To the reader: each result here is what a machine-learned model estimates the named functional would give, not a calculation or measurement. Some random noise has been added.

The ML-r2SCAN+rVV10 value of the separation energy per unit area (after relaxation, impurity kept on the side that minimizes the energy) for the Au(111)/RhSi(001) (FeSi structure) boundary decorated with B at a coverage of 1.00 ML (remark: this method has passed no lab check, and failed one on pairs that react) is 1.3 J/m2.
The value we adopt for the ML-r2SCAN+rVV10 separation energy per unit area (after relaxation, impurity kept on the side that minimizes the energy) of fluorite-type CoSi2(111) covered first with 5.1e14 O atoms per square centimetre and then with NiAl(110) (remark: this method has passed no lab check, and failed one on pairs that react) is 2.2 J/m².
Method: ML-r2SCAN+rVV10; property: relaxed work of separation; structure: the Ta(110)/baddeleyite-type HfO2(001) stack with 3.8e14 H atoms per square centimetre between the layers (remark: this method failed a lab check: a work of adhesion's change between two substrates); value: 2.1 J/m2.
The predicted interfacial work of separation (both surfaces relaxed, impurity retained by the one that binds it more strongly) for the K(110)/TiAl-ended Ti3AlC(001) (antiperovskite structure) junction incorporating Mn at an areal density of 10.8 nm^-2 (remark: not checked against measurements), using ML-r2SCAN, is 0.9 J/m2.
